Surrogate-model predictions

hexagonal gallium mononitride, As_N–Cl_i by ML-estimated HSE => binding energy of the complex (As_N (q = 0) + Cl_i (q = +1) → (As_N-Cl_i) (q = +1), energy cost of separating the pair) 0.29 eV
α-quartz silicon(IV) oxide (P3_221), Al_Si–H_i by surrogate HSE => binding energy of the complex (EF at the VBM, energy cost of separating the pair) 0.33 eV
monoclinic ZrO2 (P21/c), Si on Zr's site next to interstitial K by ML-estimated HSE => binding energy of the complex (Si_Zr (q = 0) + K_i (q = +1) → (Si_Zr-K_i) (q = +1), energy cost of separating the pair) 0.78 eV
BN (boron nitride) (F-43m), F_N–P_N by ML-HSE => binding energy of the complex (EF at midgap, energy cost of separating the pair) 0.27 eV